Source of all values: a machine-learned model estimating the named method's output, not calculations or measurements. Some random noise has been added.

Property: attachment energy (one extra neutral interstitial joining a neutral cluster, positive if bound); system: the complex formed when a single Li interstitial joins the vacancy-dopant cluster N4V in Si; ML-HSE06 value: about 1.6 eV.
For the defect in diamond cubic Si (Fd-3m) made by adding Cr at an interstitial site to the vacancy-dopant cluster In3V, the ML-HSE06 interstitial trapping energy (energy before capture minus energy after, neutral charge states throughout) is 1.8 eV.
Our ML-HSE06 estimate of the total cluster binding energy for the In4V complex in diamond cubic Si (remark: all defects neutral) is 6.9 eV.
We report the ML-HSE06 binding energy (neutral defects, isolated defects minus complex) for the W-Be pair (W_Ge–Be_Si) in zinc-blende SiGe (an ordered alloy) as about 0.0 eV.
[ML-HSE06] The binding energy (positive if they attract) (between neutral defects) for magnesium on the silicon site adjacent to zinc at an interstitial site in zinc-blende SiGe (ordered alloy) is about 1.7 eV.
Checked the ML-HSE06 binding energy (positive if they attract) (between neutral defects) for Zn on Si's site next to interstitial F in diamond cubic Si (Fd-3m) and got 1.6 eV.
